Machine-learning estimates, not calculations

At the ML-HSE06 level, Cd at a Ti site next to Re at a Ti site in tetragonal SrTiO3 shows a binding energy (positive if they attract) (Cd_Ti(0) + Re_Ti(+3) → Cd_Ti–Re_Ti(+3)) of 0.14 eV.

At the ML-predicted HSE06 level, a complex of hafnium at an aluminum site and substitutional zirconium on the aluminum sublattice in θ-Al2O3 shows a binding energy (positive if they attract) (Hf_Al(-1) + Zr_Al(-1) → Hf_Al–Zr_Al(-2)) of 0.99 eV.

At the ML-HSE06 level, Al occupying one C site as a nearest neighbour of Au at a site normally held by C in diamond shows a fixed-charge binding energy for Al_C(0) + Au_C(0) → Al_C–Au_C(0) of 4.2 eV.

According to ML-estimated HSE06, interstitial Co next to interstitial K in alpha-quartz GeO2 (P3121) has a binding energy with pair and constituents neutral of 2.41 eV.

At the ML-estimated HSE06 level, the nearest-neighbour configuration of Na at an interstitial site and the P-on-Si substitution in silicon shows a neutral-state association energy of 0.07 eV.

At the ML-estimated HSE06 level, Ca substituting for Al with an interstitial Fe atom as its nearest neighbour in wurtzite AlN (P63mc) shows a binding energy (positive if they attract) (Ca_Al(-1) + Fe_i(+1) → Ca_Al–Fe_i(0)) of 0.91 eV.

At the estimated HSE06 level, a nearest-neighbor pair of substitutional Sn on the Zr sublattice and substitutional La on the Zr sublattice in baddeleyite (ZrO2) shows an association energy for La_Zr(-1) + Sn_Zr(0) → La_Zr–Sn_Zr(-1) of 0.24 eV.

At the surrogate HSE06 level, the B_Zn-Cl_O pair in wurtzite ZnO shows a E_B (neutral) of -0.3 eV.

According to ML-predicted HSE06, a complex of Mg at a Hf site and N replacing an O atom in hafnon, HfSiO4 has a binding energy associated with Mg_Hf(-1) + N_O(+4) → Mg_Hf–N_O(+3) of 4.11 eV.

According to estimated HSE06, the Ge-on-Ga substitution in the first coordination shell of one Cd atom in place of a host Ga atom in beta-Ga2O3 has a binding energy (positive if they attract) (Fermi level at the host's own trapped hole's level) of -0.14 eV.

At the ML-estimated HSE06 level, a single Be interstitial in the first coordination shell of the Ti_Si substitutional defect in 4H-SiC (P63mc) shows a binding energy (positive if they attract) (between neutral defects) of 0.79 eV.

At the estimated HSE06 level, the Cd_Zn substitutional defect paired with an interstitial O atom at nearest-neighbour distance in InGaZnO4 (P2/m) (an ordered alloy) shows a binding energy of the complex formed via Cd_Zn(0) + O_i(0) → Cd_Zn–O_i(0) of -0.09 eV.